Estimates from a network trained on simulations for known or invented materials:

When HLaOS (P2_1/m, monoclinic) is calculated with ML-r²SCAN, the r2SCAN-calculated gap in the absence of spin-orbit effects is 3.27 eV.
When AlCoN2 (I-42d, tetragonal) is calculated with ML-r²SCAN, the r2SCAN-calculated gap in the absence of spin-orbit effects is 0.35 eV.
We ran ML-r²SCAN on Ca2GeSb2 (Cmc2_1, orthorhombic) and found that its r2SCAN-calculated gap in the absence of spin-orbit effects is 0.22 eV.
We ran ML-r²SCAN on Ba2H6O6Zn (P2_1/c, monoclinic) and found that its r2SCAN-calculated gap in the absence of spin-orbit effects is 4.39 eV.
We ran ML-r²SCAN on S4SeZn (I-4, tetragonal) and found that its r2SCAN-calculated gap in the absence of spin-orbit effects is 1.78 eV.
We ran ML-r²SCAN on Ba2Se4Ti (P2_1/m, monoclinic) and found that its r2SCAN-calculated gap in the absence of spin-orbit effects is 2.15 eV.
We ran ML-r²SCAN on CuSeSiTeTl2 (C2/m, monoclinic) and found that its r2SCAN-calculated gap in the absence of spin-orbit effects is 0.39 eV.
When CuDy3S7Si (P6_3, hexagonal) is calculated with ML-r²SCAN (remark: 4f levels left out), the r2SCAN-calculated gap in the absence of spin-orbit effects is 2.12 eV.
We ran ML-r²SCAN on K4N2Sr (I4_1/amd, tetragonal) and found that its r2SCAN-calculated gap in the absence of spin-orbit effects is 0.36 eV.
When Rb3Te2S (P-62m) is calculated with ML-r²SCAN, the r2SCAN-calculated gap in the absence of spin-orbit effects is 0.71 eV.
We ran ML-r²SCAN on P6Sr5Tl2 (Pnma, orthorhombic) and found that its r2SCAN-calculated gap in the absence of spin-orbit effects is 0.58 eV.
We ran ML-r²SCAN on CsHfGeSb3O12 (R-3c) and found that its r2SCAN-calculated gap in the absence of spin-orbit effects is 3.00 eV.